We used a machine-learned model to estimate what the named method would give for every value below; these are not calculations or measurements. Some random noise has been added.

With surrogate HSE06, the pair binding energy for substitutional Zr on the Be site in the first coordination shell of the Ca-on-Be substitution in wurtzite BeO (remark: all defects neutral) is 0.19 eV.
If surrogate HSE06 is used for a complex of Ta occupying one Zn site and the V_Zn defect at nearest-neighbour separation in InGaZnO4 (P2/m) (remark: all defects neutral), the resulting binding energy is 4.8 eV.
The surrogate r2SCAN number for the relaxed work of separation (cost per unit area of detaching the film, with the impurity on the more favourable face) of Sn(100) on delafossite-type PdCoO2(01-12) with H at 1/2 monolayer coverage where the two meet (remark: not checked against measurements) is about 0.7 J/m².
The neutral complex binding energy obtained with surrogate HSE06 for substitutional Zr on the Si site and N on the Si sublattice side by side in SiGe, ordered as zinc blende (the real alloy is random) is about 1.07 eV.
The work of separation (relaxed separated slabs minus the joined interface, per unit area, with the impurity on its preferred side) obtained with surrogate r2SCAN+rVV10 for an interface holding 2.5 B atoms per square nanometre between In(101) and Sr-ended SrMoO3(001) (cubic perovskite structure) (remark: this method has passed no lab check, and failed one on pairs that react) is 1.0 J/m².
Density functional theory with surrogate HSE06 puts the pair dissociation energy (energy needed to split the neutral pair into isolated neutral defects) for Cd occupying one Si site as a nearest neighbour of Au occupying one Ge site in SiGe (F-43m) at 1.0 eV.
For the pair binding energy (neutral charge states, negative if unbound) for S occupying one O site paired with the Ta_i defect at nearest-neighbour distance in wurtzite ZnO, the surrogate HSE06 value is -0.4 eV.
With surrogate HSE06, the incremental binding energy (separate cluster and interstitial minus the combined complex, all neutral) for the W_i defect attached to the dopant-decorated vacancy C3V in silicon is 3.7 eV.
The entry for the Au interstitial directly beside substitutional Se on the Si site in SiGe (F-43m) records the surrogate HSE06 binding energy (energy released when two neutral defects form a neutral pair) as 1.4 eV.
Turning to a defect pair in α-Al2O3 with Bi on the Al sublattice next to the Nb_Al substitutional defect, the surrogate HSE06 neutral-pair binding energy amounts to 1.8 eV.
The surrogate HSE06 number for the pair stabilization energy (energy saved by combining two neutral defects into a neutral complex) of the Se-on-O substitution and the Se_O substitutional defect on neighbouring sites in La2O3 (P-3m1) is -1.19 eV.
In this work, the neutral binding energy (referenced to the two isolated neutral defects, positive if pairing is favoured) for a defect pair in monolayer WSe2 with Fe at a site normally held by W next to a single B atom replacing W at the surrogate HSE06 level is 1.4 eV.
Checked the surrogate HSE06 pair stabilization energy (energy saved by combining two neutral defects into a neutral complex) for an interstitial Al atom and Ca at a site normally held by Ce side by side in CeO2 (Fm-3m) and got 4.05 eV.
Note on Pt at an interstitial site at the plane of contact between W and Ge(001) (remark: an idealized interface): segregation energy per dopant atom with surrogate r2SCAN is -2.1 eV.
